Hg2SeS4 [No. 5] by ML-r2SCAN meta-GGA -> hole mass 1.16 m_e
Ta6SnTe12MoSe4 [No. 26] by ML-HSE06 hybrid DFT -> predicted band gap 0.00 eV
Ru(0001) on Y-ended YB2(11−21) (aluminium diboride structure) by ML-r2SCAN+rVV10 (remark: this method failed a lab check) -> work of separation 3.28 J/m²
CdZnTe2(001) (P-4m2) [zincblende (100)] on AlSb(100) (F-43m), coincidence cell 2 by ML-r2SCAN+rVV10 (remark: this method failed a lab check) -> work of separation 1.23 J/m²